Estimates, from a fitted model

For each compound: ML-estimated high-frequency dielectric constant; ML-estimated Debye temperature [K]; ML-estimated total thermal conductivity [W/(cm K)]
Zn0.12Co2.88O4 [Fd-3m]: 6.6, 540, 0.105
Ge$_{1.83}$Be$_{0.1}$Nb$_{1.9}$O$_{6.39}$: 5.6, 397, 0.0242
CsAgC2N2: 2.47, 133, 0.0108
TlGaO$_2$: 4.57, 242, 0.0264
MgSnAg2S4: 5.4, 226, 0.0090
Na$_2$Cs$_2$ZnBr$_6$: 2.69, 132, 0.00396
CsK6Te3Br19: 4.15, 134, 0.00422
Na$_7$SbSe$_6$: 4.64, 206, 0.0073
ZrBr4: 3.77, 127, 0.0093
SbP: 23.7, 253, 0.092
Fe1.04Te0.9Se0.1: 13.1, 196, 0.0227
RbCuF$_3$: 2.64, 303, 0.0203
Sn2ClF11: 2.12, 198, 0.0132
Bi$_{0.37}$Y$_{0.63}$VO$_4$: 4.67, 386, 0.0244
SiPt2O6: 6.5, 457, 0.221
KNiP [Pnma, no. 62]: 7.6, 263, 0.128
Ga$_2$CuO$_4$: 4.00, 517, 0.062
Ag5AsS4: 7.4, 159, 0.00258
Ba$_{1.624}$Sr$_{0.1}$H$_{2.447}$Cl: 3.79, 247, 0.0171
Te$_{0.43}$O$_{0.57}$: 5.6, 231, 0.0244
P$_2$S$_3$O$_{11}$: 2.69, 290, 0.0427
Cr$_{1.9}$Cu$_{0.1}$O$_3$: 5.9, 658, 0.108
TeClF9: 2.19, 170, 0.0100
Co$_2$PI$_3$Cl$_6$: 3.84, 139, 0.0091
AlS: 5.9, 323, 0.116
CeTe$_2$O$_8$: 4.15, 370, 0.0376
RbMn$_4$As$_3$O$_{12}$: 3.09, 386, 0.0255
Ta4Hg2PtPb6O19: 5.9, 245, 0.0108
RbPbF$_3$: 2.65, 196, 0.0100
OF$_4$: 2.54, 162, 0.0177
SrBi$_2$B$_2$O$_7$ [R32, no. 155]: 4.09, 306, 0.0131
Mg0.58Zn0.42O: 3.40, 681, 0.073